# Approximate values from a learned model (not calculations)

[ML-r2SCAN] amorphous Ta61Sb39 oxide (remark: a learned potential made the glass): static k value = 17.2
[ML-r2SCAN+rVV10] Ca2MgSb2 (P2_1/c, #14): hole effective mass mh* = 0.49 m0
[ML-r2SCAN with HSE06 band edges] Sr4BeAg2Ge2S9 (I-4, #82), Ge antisite on the Be site (remark: further charges may be stable): trap level Et − Ev (+1/0) = 0.62 eV
[ML-r2SCAN+rVV10 with HSE06 band edges] 1L-GaS contacted by NbN(100) (remark: this method failed a lab check): n-type barrier height = 0.33 eV